ordered Cs2Te0.25Se0.75 in P42/mnm / ML-r2SCAN+rVV10 (remark: without LO-TO splitting) / highest optical phonon frequency at Γ: 132 cm-1
RbErO2 (0001) on a Sr2TiO4 (110) substrate / ML-r2SCAN+rVV10 with HSE06 band edges (remark: 4f levels left out) / valence band step from Sr2TiO4 to RbErO2: 2.66 eV
Cd4GaCuTe6Se3 in P21/c / ML-r2SCAN / B_0: 31.0 GPa
Al2O3 in R-3c, Gd substitutional on Al, at the chemical potential limit most favorable to the defect / ML-r2SCAN with HSE06 band edges (remark: further charges may be stable) / ΔH_f (E_F = E_VBM + E_g/2): 2.86 eV
Ca4Al2InSi in P4mm / ML-r2SCAN / B_0: 41.9 GPa
bilayer Sb2Se3 / ML-r2SCAN+rVV10 (remark: this method failed a lab check) / interfacial work of separation: 0.302 J/m²
CaMnTe2 in P4/mmm / ML-r2SCAN / CBM effective mass: 0.48 mₑ
Ag (111) on monoclinic BiVO4 (010) / ML-r2SCAN+rVV10 with HSE06 band edges (remark: this method failed a lab check) / barrier height Φ_Bn: 0.24 eV
Zn2Si2SbAs3 in C2, (11-1) facet / ML-r2SCAN / E_vac − E_VBM: 5.11 eV
C4H22Cl3O10La in P-1 / ML-r2SCAN+rVV10 / CBM effective mass: 11.2 mₑ
a-GeSiTeSe (atomic ratio Ge:Si:Te:Se = 22:27:33:18) / ML-r2SCAN with HSE06's shift (remark: a learned potential made the glass; this method failed a lab check) / predicted optical band gap E_g from the Tauc plot: 0.99 eV
a-Zn–Ga–Zr–O (21.1 at.% Zn, 11 at.% Ga, 10.1 at.% Zr and 57.8 at.% O) / ML-r2SCAN (remark: a learned potential made the glass) / ε_s: 15.5
Au3Pd2Zr in Cm / ML-r2SCAN / electron-phonon resistivity at 300 K: 19.5 uOhm cm
Ti2NbPd in Fm-3m, Ti migration by the vacancy mechanism, path: the easiest / ML-r2SCAN on a learned potential's paths / migration energy: 0.60 eV
PtZn2O4 in Imma / ML-r2SCAN / optical dielectric constant: 5.57
Sn4Pd4Y3 in Immm, (100) facet / ML-r2SCAN / vacuum work function: 4.06 eV